Rough figures, taken from calculations and perturbed at random

Crystal	Space group	Case	Functional	Remark	Result
HfZrO4	Pc	La on Hf's site next to La on Zr's site, an ordered alloy	approximate HSE06	-	neutral binding energy 0.77 eV
monoclinic HfO2	-	lanthanum in place of one hafnium atom next to substitutional strontium on the hafnium sublattice	approximate HSE06	-	binding energy with the Fermi level at the conduction band's bottom 0.23 eV
monoclinic ZrO2	P21/c	complex of substitutional Si on the Zr site and a vacancy left by a missing Zr atom at nearest-neighbour separation	approximate HSE06	the host may rearrange around Si_Zr–v_Zr(0); the host may rearrange around v_Zr(0); v_Zr can rearrange into a lower defect	binding energy (positive if they attract) (Fermi level at the host's own trapped hole's level) -0.16 eV